{"formula": "Cu2ZnGeS4 (CZGS)", "sg": "I-42m, tetragonal", "case": "As interstitial defect (As_i), in the growth regime where the defect forms most readily", "xc": "ML-r2SCAN with HSE06 band edges", "remark": "further charges may be stable", "midgap formation energy [eV]": 3.37}
{"formula": "Mg2Si2As3P", "sg": "C2, monoclinic", "case": "Se substituting for P (SeP), in the growth regime where the defect forms most readily", "xc": "ML-r2SCAN with HSE06 band edges", "remark": "further charges may be stable", "midgap formation energy [eV]": 0.98}